# Estimates from a network trained on simulations for real and hypothetical materials (not first-principles results)

a-Fe0.58B0.28Nb0.14 by ML-r²SCAN (remark: a learned potential made the glass; the modulus is about 15% above a fully relaxed glass's) => modulus of elasticity in tension 189 GPa
melt-quenched amorphous zirconium hafnium barium oxynitride (Hf/(Zr+Hf+Ba) = 0.39, Ba/(Zr+Hf+Ba) = 0.08, N/(N+O) = 0.38) by ML-r2SCAN+rVV10 (remark: a learned potential made the glass) => modulus of elasticity in tension 135 GPa
melt-quenched amorphous Ge0.42Se0.28Te0.25Si0.05 by ML-r2SCAN+rVV10 (remark: a learned potential made the glass) => modulus of elasticity in tension 27.0 GPa
melt-quenched amorphous P0.68Ca0.11Ti0.12Nb0.09O2.28 by ML-r2SCAN+rVV10 (remark: a learned potential made the glass) => modulus of elasticity in tension 58 GPa
melt-quenched amorphous zirconium oxynitride (N/(N+O) = 0.23) by ML-r2SCAN+rVV10 (remark: a learned potential made the glass) => modulus of elasticity in tension 147 GPa
amorphous Ti37P31Nb16Sr16 by ML-r²SCAN (remark: a learned potential made the glass; the modulus is about 15% above a fully relaxed glass's) => modulus of elasticity in tension 89 GPa
melt-quenched amorphous Ge0.46Te0.4Se0.08Sb0.06 by ML-r2SCAN+rVV10 (remark: a learned potential made the glass) => modulus of elasticity in tension 29.9 GPa
melt-quenched amorphous silicon-carbon-nitrogen-hydrogen (22 at.% Si, 43 at.% C, 8 at.% N and 27 at.% H, 2.730 g/cm3) by ML-r2SCAN+rVV10 (remark: a learned potential made the glass) => modulus of elasticity in tension 264 GPa
melt-quenched amorphous Zn0.38Ga0.22Sn0.22In0.18O1.42 by ML-r2SCAN+rVV10 (remark: a learned potential made the glass) => modulus of elasticity in tension 110 GPa
melt-quenched amorphous Ta0.67Hf0.17Ti0.16O2.33 by ML-r2SCAN+rVV10 (remark: a learned potential made the glass) => modulus of elasticity in tension 102 GPa
amorphous In69Zn18Zr13 oxide by ML-r2SCAN+rVV10 (remark: a learned potential made the glass) => modulus of elasticity in tension 109 GPa
melt-quenched amorphous Si0.75Mg0.25O1.75 by ML-r2SCAN+rVV10 (remark: a learned potential made the glass) => modulus of elasticity in tension 75 GPa
amorphous Ta73S23Ge4 oxide by ML-r2SCAN+rVV10 (remark: a learned potential made the glass) => modulus of elasticity in tension 76 GPa
amorphous Bi67Ta19Zr14 oxide by ML-r2SCAN+rVV10 (remark: a learned potential made the glass) => modulus of elasticity in tension 60 GPa
melt-quenched amorphous P0.57Zn0.28Ge0.15O2 by ML-r2SCAN+rVV10 (remark: a learned potential made the glass) => modulus of elasticity in tension 54 GPa
amorphous Ge40Te29S31 by ML-r2SCAN+rVV10 (remark: a learned potential made the glass) => modulus of elasticity in tension 24.3 GPa